- YTa3N6 [P21/m, No. 11], interstitial C: ML-r2SCAN, against HSE06's band edges deepest defect transition level, from the nearer of the VBM and CBM 0.367 eV
- MgZnSi2P4 [I-4, No. 82], interstitial Co: ML-r2SCAN, against HSE06's band edges deepest defect transition level, from the nearer of the VBM and CBM 0.75 eV
- Y2Si2O7 [C2/m, No. 12], interstitial H: ML-r2SCAN, against HSE06's band edges deepest defect transition level, from the nearer of the VBM and CBM 2.44 eV
- ZnBe2Te3 [Cmc21, No. 36], substitutional Li impurity at the Be site: ML-r2SCAN, against HSE06's band edges deepest defect transition level, from the nearer of the VBM and CBM 0.202 eV
- pyrite-type SiN2, substitutional C impurity at the Si site: ML-r2SCAN, against HSE06's band edges deepest defect transition level, from the nearer of the VBM and CBM 1.79 eV
- BaZnOTe [P63mc, No. 186], substitutional Na impurity at the Zn site: ML-r2SCAN, against HSE06's band edges deepest defect transition level, from the nearer of the VBM and CBM 0.427 eV
- ZrF4 [P21/c], interstitial Au: ML-r2SCAN, against HSE06's band edges deepest defect transition level, from the nearer of the VBM and CBM 3.04 eV
- YWN3 [C2/c, No. 15], substitutional Co impurity at the Y site: ML-r2SCAN, against HSE06's band edges deepest defect transition level, from the nearer of the VBM and CBM 1.33 eV
- Ca2ZnSbP [P21/m, No. 11], substitutional O impurity at the P site: ML-r2SCAN+rVV10, against HSE06's band edges deepest defect transition level, from the nearer of the VBM and CBM 0.291 eV
- Sr5Sb2O2 [Ima2], Rh on Sb's site: ML-r2SCAN+rVV10, against HSE06's band edges deepest defect transition level, from the nearer of the VBM and CBM 0.73 eV
- Cs4Zr3TiCo2Sb2As4 [Pm], Ni on Ti's site: ML-r2SCAN, against HSE06's band edges deepest defect transition level, from the nearer of the VBM and CBM 0.427 eV
- InSe [P63/mmc, No. 194], substitutional Ti impurity at the In site: ML-r2SCAN+rVV10, against HSE06's band edges deepest defect transition level, from the nearer of the VBM and CBM 0.404 eV